A fitted model's guesses for possibly hypothetical materials (not calculations)

| Compound | Symmetry | Theory | Localized surface plasmon resonance quality factor −ε1/ε2 at 633 nm |
|---|---|---|---|
| monoclinic Mg9Al2Ga7Ir7Pd14 | Cm, No. 8 | ML-DFT (r2SCAN) | 0.31 |
| Sr2CoSn2 | C2/m | ML-DFT (r2SCAN) | 0.03 |
| C14WAu | Cmmm | ML-DFT (r2SCAN) | 0.04 |
| cubic PdGa14Al | Im-3m, No. 229 | ML-DFT (r2SCAN) | 1.78 |
| Sr2Pd4GeP3 | P-4m2 | ML-DFT (r2SCAN) | 0.89 |
| cubic Y3GeN | Pm-3m, No. 221 | ML-DFT (r2SCAN) | 0.18 |
| rhombohedral Mn4AlAu5 | R-3, No. 148 | ML-DFT (r2SCAN) | 0.36 |
| orthorhombic LaCuIn4 | Cmcm, No. 63 | ML-DFT (r2SCAN) | 0.48 |
| ZrIn3CoRu7 | P4mm | ML-DFT (r2SCAN) | 0.09 |
| hexagonal Ca2ScAl6Ga5Fe10 | P6_3/mmc, No. 194 | ML-DFT (r2SCAN) | 0.08 |
| Ba4AlZnPd2 | Pmm2 | ML-DFT (r2SCAN) | 0.45 |
| orthorhombic Y2AgCr3 | Fmmm, No. 69 | ML-DFT (r2SCAN) | 0.10 |
| Ca2NiIr4Ge3 | P-4m2 | ML-DFT (r2SCAN) | 0.13 |
| tetragonal NbPd4Hf | P4/mmm, No. 123 | ML-DFT (r2SCAN) | 0.01 |
| triclinic RhGa14In | P1, No. 1 | ML-DFT (r2SCAN) | 0.60 |
| tetragonal SrGa2Bi2IrRu | I4/mmm, No. 139 | ML-DFT (r2SCAN) | 0.03 |